Machine-learned estimates follow: all values approximate what the named method would give, and none is a calculation or measurement. Some random noise has been added.

With ML-predicted r2SCAN, the segregation energy (final minus initial energy as the dopant leaves the semiconductor interior for the best interface site) for substitutional Be on the Si site at the Mo3Ga (relaxed from COD 4003990)/Si(001) interface (remark: an idealized interface) is -2.4 eV.
For a system consisting of Se occupying one Ge site at the interface between Ni3Sn4 and Ge(110) (remark: an idealized interface), the ML-predicted r2SCAN minimum segregation energy (interface minus semiconductor interior, at the most favourable site) is -2.3 eV.
In ML-predicted r2SCAN, the interfacial segregation energy associated with amorphous Nb2O5 on Si(001) with one S atom in place of a host Si atom at the interface (remark: an idealized interface; a learned potential made the glass) is about -3.2 eV.
For an extra Mo atom between lattice sites at the junction of Zr5Ge3 and Si(001) (remark: an idealized interface), we find the ML-predicted r2SCAN segregation energy (minimum dopant energy over interface sites minus its energy within the semiconductor) to be -2.8 eV.
In the ML-predicted r2SCAN description of substitutional B on the Si site at the plane of contact between VGe2 and SiGe(110) (remark: an idealized interface), the interface segregation energy (referenced to the dopant inside the semiconductor, negative if the best interface site attracts it) is about -0.1 eV.
For a system consisting of substitutional N at the Si(001) face beneath a layer of amorphous Sc0.9Al0.1O1.5 (remark: an idealized interface; a learned potential made the glass), the ML-predicted r2SCAN interface segregation energy (referenced to the dopant inside the semiconductor, negative if the best interface site attracts it) is -1.34 eV.
